Machine-learning estimates, not calculations

| Formula | Theory | Remark | Work of separation [J/m²] |
|---|---|---|---|
| Fd-3m MgAl2O4(110) with a Pm-3m CsCl(110) overlayer | estimated r²SCAN+rVV10 | - | 0.6 |
| P63/mmc Zr(10-10) on Pmn21 Cu2HgSiSe4(110) | estimated r²SCAN+rVV10 | this method failed a lab check: work of separation | 2.65 |
| film of Ce(001) on KBr(110) (rock salt structure) | estimated r²SCAN+rVV10 | this method failed a lab check: a work of adhesion's change between two substrates | 0.46 |
| Im-3m Na(110) with a Pm-3m Ni3Si(111) overlayer | estimated r²SCAN+rVV10 | - | 1.54 |
| C2/m NbAs2(10-1) with an I4/mmm In(101) overlayer | estimated r²SCAN+rVV10 | - | 1.25 |
| Ibam Ti6Ge5(011) with a Fm-3m YH2(111) overlayer | estimated r²SCAN+rVV10 | - | 1.87 |
| P63/mmc NiAs(10-10) on R-3 CaSnF6(01-12) | estimated r²SCAN+rVV10 | this method failed a lab check: work of separation | 0.31 |
| Fm-3m Co(100) with a P63/mmc Re(10-10) overlayer | estimated r²SCAN+rVV10 | - | 4.58 |
| Cmcm SrSn(001) with a P63/mmc Pt2B(0001) overlayer | estimated r²SCAN+rVV10 | - | 2.51 |
| P-3m1 HfS2(0001) with a P-62m Pd2Si(0001) overlayer | estimated r²SCAN+rVV10 | this method failed a lab check: work of separation | 1.03 |
| P-3m1 SiTe2(0001) with a Fm-3m ZrN(100) overlayer | estimated r²SCAN+rVV10 | - | 1.68 |
| P-3m1 Ti2O(01-11) with a P4/mbm Mo3B2(110) overlayer | estimated r²SCAN+rVV10 | - | 4.55 |